Li14BiAsSe4 (C2/m), zinc substituting for selenium
functional: ML-r²SCAN+rVV10 with HSE06 band edges
remark: further charges may be stable
trap level E_t − E_v (0/−1): 1.22 eV

Hg2SnSiP4 (I-4), iridium substituting for tin
functional: ML-HSE06
remark: further charges may be stable
trap level E_t − E_v (0/−1): 0.89 eV

BaMgAsF (P4/nmm), potassium substituting for barium
functional: ML-HSE06
remark: further charges may be stable
trap level E_t − E_v (0/−1): 0.02 eV

Ba2NF (Fd-3m), F vacancy
functional: ML-r²SCAN with HSE06 band edges
remark: further charges may be stable
trap level E_t − E_v (0/−1): 1.65 eV

MgCdZn2O4 (I-42m), vacant cadmium site
functional: ML-HSE06
remark: further charges may be stable
trap level E_t − E_v (0/−1): 1.12 eV

Ag2P3 (C2/m), carbon substituting for phosphorus
functional: ML-r²SCAN with HSE06 band edges
remark: further charges may be stable
trap level E_t − E_v (0/−1): 0.15 eV

WMoSe4 (P-6m2), interstitial hydrogen
functional: ML-DD-RSH-CAM
remark: further charges may be stable
trap level E_t − E_v (0/−1): 1.41 eV

Al2SbP (R3m), interstitial P
functional: ML-HSE06
remark: further charges may be stable
trap level E_t − E_v (0/−1): 0.54 eV

SrMoO4 (R3), interstitial hydrogen
functional: ML-HSE06
remark: further charges may be stable
trap level E_t − E_v (0/−1): 4.90 eV

AuGaS2 (Cc), magnesium substituting for gallium
functional: ML-DD-RSH-CAM
remark: further charges may be stable
trap level E_t − E_v (0/−1): 0.12 eV

Ba2P2S6 (P2_1/c), cobalt substituting for sulfur
functional: ML-r²SCAN+rVV10 with HSE06 band edges
remark: further charges may be stable
trap level E_t − E_v (0/−1): 2.53 eV

RbInSe2 (I-42d), vacant selenium site
functional: ML-HSE06
remark: further charges may be stable
trap level E_t − E_v (0/−1): 2.30 eV

BaMg2Bi2 (P-3m1), C on Bi's site
functional: ML-HSE06
remark: further charges may be stable
trap level E_t − E_v (0/−1): 0.08 eV

BaHfSi3O9 (P-6c2), carbon substituting for oxygen
functional: ML-r²SCAN with HSE06 band edges
remark: further charges may be stable
trap level E_t − E_v (0/−1): 3.46 eV

Be2GeSiAs4 (I-4), vacant arsenic site
functional: ML-DD-RSH-CAM
remark: further charges may be stable
trap level E_t − E_v (0/−1): 0.97 eV

Ag3ReO4Te (P2_13), vacant oxygen site
functional: ML-HSE06
remark: further charges may be stable
trap level E_t − E_v (0/−1): 1.77 eV

NaMgSi3B15 (R3), interstitial H
functional: ML-r²SCAN with HSE06 band edges
remark: further charges may be stable
trap level E_t − E_v (0/−1): 2.07 eV

BiPO4 (P2_1/m), magnesium substituting for bismuth
functional: ML-HSE06
remark: further charges may be stable
trap level E_t − E_v (0/−1): 0.64 eV

BaGa2Si2O8 (P2_1/c), potassium substituting for barium
functional: ML-HSE06
remark: further charges may be stable
trap level E_t − E_v (0/−1): 0.72 eV

SrCu2GeS4 (P3_221), interstitial hydrogen
functional: ML-r²SCAN with HSE06 band edges
remark: further charges may be stable
trap level E_t − E_v (0/−1): 1.17 eV

skutterudite IrAs3, selenium substituting for arsenic
functional: ML-HSE06
remark: further charges may be stable
trap level E_t − E_v (0/−1): 0.19 eV

MgAl2O4 (Fd-3m), Li on Mg's site
functional: ML-r²SCAN with HSE06 band edges
remark: further charges may be stable
trap level E_t − E_v (0/−1): 1.80 eV

TlTaS3 (Pnma), nitrogen substituting for sulfur
functional: ML-HSE06
remark: further charges may be stable
trap level E_t − E_v (0/−1): 0.06 eV

MgZn7O8 (Cm), lithium substituting for zinc
functional: ML-r²SCAN with HSE06 band edges
remark: further charges may be stable
trap level E_t − E_v (0/−1): 0.55 eV

Sr3WO6 (R-3), lithium substituting for strontium
functional: ML-HSE06
remark: further charges may be stable
trap level E_t − E_v (0/−1): 1.23 eV

MgZn3Se4 (I-42m), lithium substituting for magnesium
functional: ML-r²SCAN with HSE06 band edges
remark: further charges may be stable
trap level E_t − E_v (0/−1): 0.35 eV

GeTe (R3m), manganese substituting for germanium
functional: ML-DD-RSH-CAM
remark: further charges may be stable
trap level E_t − E_v (0/−1): 0.50 eV

ZnIn4As4S (R3m), arsenic-on-sulfur antisite
functional: ML-HSE06
remark: further charges may be stable
trap level E_t − E_v (0/−1): 0.02 eV

CsLiAl3GaSb2Te4 (P-1), Li vacancy
functional: ML-r²SCAN with HSE06 band edges
remark: further charges may be stable
trap level E_t − E_v (0/−1): 0.23 eV

Ca2Pt3O8 (R-3m), carbon substituting for oxygen
functional: ML-r²SCAN with HSE06 band edges
remark: further charges may be stable
trap level E_t − E_v (0/−1): 1.70 eV

WMoS4 (Cmm2), Nb on Mo's site
functional: ML-r²SCAN+rVV10 with HSE06 band edges
remark: further charges may be stable
trap level E_t − E_v (0/−1): 0.08 eV

Cu2CdSiSe2S2 (C2), As on Si's site
functional: ML-HSE06
remark: further charges may be stable
trap level E_t − E_v (0/−1): 1.50 eV